Rough figures, taken from calculations and perturbed at random

Q: What does approximate HSE give for the Va_O-Va_Hf complex in ferroelectric orthorhombic HfO2 (remark: the host may rearrange around v_Hf–v_O(+2); a lower state of v_Hf–v_O(+2) may be missing; v_Hf(0) can rearrange into a lower defect; the host may rearrange around v_Hf(0); v_Hf can rearrange into a lower defect)?
A: The pair binding energy for Va_Hf[0] + Va_O[2+] -> (Va_Hf-Va_O)[2+] (positive = bound) is 1.35 eV.

Q: What does approximate HSE give for the Si_C-Cl_C complex in 4H-SiC?
A: The pair binding energy for Cl_C[1-] + Si_C[0] -> (Cl_C-Si_C)[1-] (positive = bound) is 0.1 eV.

Q: What does approximate HSE give for the Si_Al-C_O complex in corundum (Al2O3)?
A: The pair binding energy for neutral defects (positive = bound) is 5.44 eV.

Q: What does approximate HSE give for the S_O-C_Si complex in α-quartz SiO2 in P3221 (remark: C_Si–S_O can rearrange into a lower defect)?
A: The pair binding energy for C_Si[0] + S_O[0] -> (C_Si-S_O)[0] (positive = bound) is 1.48 eV.